Surrogate-model predictions for known or invented materials:

Q: What does ML-r2SCAN give for Zr6ZnGa2 (No. 189)?
A: The reflectance at a wavelength of 450 nm is 49.6 %.

Q: What does ML-r2SCAN+rVV10 give for Ba2Li6Ag6Bi4Au (No. 51)?
A: The atomisation energy per atom is 2.90 eV atom⁻¹.

Task: estimate the ML-r2SCAN result for Al6CrSb4Te3 (No. 2).
Answer: atomic volume 29.8 Å³ per atom

Task: estimate the ML-r2SCAN result for Te2MgP7 (No. 115).
Answer: atomic volume 24.4 Å³ per atom

Q: What does ML-r2SCAN+U give for CaMn4O8 (No. 12)?
A: The energy offset of the next same-spin conduction band is 0.29 eV.

Task: estimate the ML-r2SCAN result for V4SiGe3 (No. 194).
Answer: spectral width of the hyperbolic regime 0.000 eV

Task: estimate the ML-r2SCAN + SOC result for KZn2H5 (No. 213).
Answer: conduction-band spin splitting 0.0 meV

Q: What does ML-r2SCAN give for Zr4NAsP2 (No. 187)?
A: The reflectance at a wavelength of 450 nm is 46.0 %.

Q: What does ML-r2SCAN+rVV10 give for the (010) surface of C7H9Br4Hg2NO (P-1)?
A: The estimated Eg,surf is 3.01 eV.

Task: estimate the ML-r2SCAN result for MnSc5Nb6O24 (No. 2).
Answer: universal anisotropy index A^U 0.49

Q: What does ML-r2SCAN give for Sr2AuZnAs (No. 11)?
A: The minimum plasma frequency is 1.17 eV.

Task: estimate the ML-r2SCAN+rVV10 shifted to the HSE06 gap result for C17H12Cl2FeO (P-1).
Answer: photon energy hν at the 10 per micron onset of direct absorption 4.81 eV

Task: estimate the ML-r2SCAN result for AlV3RuW (No. 166).
Answer: tensile modulus 283 GPa

Q: What does ML-r2SCAN+rVV10 give for glassy Si25.2Na13Mg2.4O59.3 (remark: a learned potential made the glass)?
A: The average cation coordination number is 4.37.

Task: estimate the ML-r2SCAN result for LiMg4B3N6 (Im-3m).
Answer: maximum polar LO phonon wavenumber 1912 1/cm

Task: estimate the ML-r2SCAN+rVV10 result for Na3(OH)Te (No. 160).
Answer: atomisation energy per atom 3.07 eV atom⁻¹

Task: estimate the ML-r2SCAN+rVV10 result for orthorhombic V6Si5(110) on hexagonal Si3N4(0001).
Answer: smallest cross-interface atomic separation 1.86 Å

Task: estimate the ML-r2SCAN result for Nb2PtAl (No. 123).
Answer: avg. Im ε_inter for λ from 800 to 2500 nm 43.7

Q: What does ML-r2SCAN give for ZrIr6Al5 (No. 65)?
A: The estimated band-gap energy (incl. SOC) is 0.00 eV.

Task: estimate the ML-r2SCAN result for Sc4Mn2AlGePtC (No. 65).
Answer: tensile modulus 153 GPa

Q: What does ML-r2SCAN give for SrTh(PO4)2 (No. 15)?
A: The max. phonon frequency is 1171 1/cm.

Task: estimate the ML-r2SCAN shifted to the HSE06 gap result for Li2GeS6O21 (No. 147).
Answer: absorption coefficient at 589 nm from direct transitions 0.0 per μm

Task: estimate the ML-r2SCAN result for Ba5ScZn4 (F-43m).
Answer: small-sphere absorption in water over the 700–1350 nm range 7.70 μm²/μm³

Q: What does ML-r2SCAN give for LaIrIn2 (No. 63)?
A: The formation energy with SOC is -0.70 eV atom⁻¹.